Crystal, Space group, Case, Theory, Remark, Result
cubic PtSbP, #198, -, ML-DFT (r2SCAN), -, K0 148 GPa
Ba20Te5P6N4, I-42d, -, ML-r2SCAN+rVV10, without LO-TO splitting, highest optical phonon frequency at Γ 383 cm^-1
triclinic Pb14ZrVO32, #1, -, ML-hybrid DFT (HSE06), -, predicted energy band gap 0.24 eV
amorphous Sb16Si10Se74, -, -, ML-r2SCAN with HSE06's shift, a learned potential made the glass; this method failed a lab check, predicted Eg (Tauc) 1.44 eV
rhombohedral Nb5Te4, #167, (11-20) slab, an ML model of the study of adsorption in HSE06 (starting from r2SCAN's structures), -, HSE06-calculated hydrogen adsorption energy ΔE_H 0.07 eV
amorphous Nd0.5B0.5O0.33N0.78 on GaN, -, -, ML-r2SCAN with hybrid band edges, a learned potential made the glass; this method failed a lab check; 4f levels left out, conduction-band edge of Nd0.5B0.5O0.33N0.78 above that of GaN 1.16 eV
monoclinic ZnFeF5, #15, (001) slab, ML-r2SCAN+U, -, surface energy per unit area 0.46 J m-2
BaSnO3/PbHfO3 on K0.5Na0.5TaO3(001), -, -, an ML model of a dielectric-dependent hybrid+SOC, this method failed a lab check, valence-band edge of BaSnO3 above that of PbHfO3 -1.37 eV
orthorhombic TaSbO5, #62, (211) slab, ML-DFT (r2SCAN), -, IP 7.17 eV
Sb4S6, P21/c, -, ML-hybrid DFT (HSE06), -, predicted energy band gap 2.26 eV
monoclinic Zr2Cu3Te5Mo2W3, #11, -, ML-DFT (LDA), -, G 35.8 GPa
Na2CaTc3Sb3, Imm2, -, ML-r2SCAN+rVV10, -, K0 59 GPa
orthorhombic ThZr2Ru3C6, #38, -, ML-DFT (r2SCAN), -, average linear thermal expansion coefficient at room temperature 6.2 ppm/°C
tetragonal Ga2Cu2In, #127, -, ML-DFT (r2SCAN), -, ΔHf 0.04 eV/atom
monoclinic Ag2Ni3(PO4)2(OH)2, #12, -, ML-r2SCAN+U and HSE06, -, electronic contribution to the dielectric constant 3.37
bcc aluminium, -, Hf at infinite dilution, ML-DFT (r2SCAN), -, solution energy referenced to the solute's elemental chemical potential -0.93 eV